Estimates for ideal, clean interfaces

Task: estimate the surrogate r2SCAN+rVV10 result for the trigonal IrGe4 (10-11)/cubic iron (110) interface.
Answer: interfacial work of separation 3.4 J/m2

Q: What does surrogate r2SCAN+rVV10 give for the hexagonal cadmium (0001)/zinc-blende zinc telluride (111)A interface (remark: this method failed a lab check: work of separation)?
A: The interfacial work of separation is 0.5 J/m2.

Task: estimate the surrogate r2SCAN+rVV10 result for Pm-3n V3Si(100) on P-31m CdAs2O6(10-12) (remark: this method failed a lab check: work of separation).
Answer: interfacial work of separation 3.8 J/m2

Q: What does surrogate r2SCAN+rVV10 give for Pnnm CrB4(001) on P63/mmc Zr(0001)?
A: The interfacial work of separation is 4.2 J/m2.

Q: What does surrogate r2SCAN+rVV10 give for the hexagonal chromium aluminum carbide (0001)/fcc thorium (100) interface?
A: The interfacial work of separation is 3.4 J/m2.

Task: estimate the surrogate r2SCAN+rVV10 result for the tetragonal Zr5Te4 (100)/monoclinic Pd7Se2 (001) interface.
Answer: interfacial work of separation 2.2 J/m2

Task: estimate the surrogate r2SCAN+rVV10 result for Pm-3m YMg(110) on P63/mmc Mg(0001).
Answer: interfacial work of separation 1.6 J/m2

Q: What does surrogate r2SCAN+rVV10 give for the tetragonal dititanium nitride (110)/tetragonal titanium trialuminide (101) interface?
A: The interfacial work of separation is 3.8 J/m2.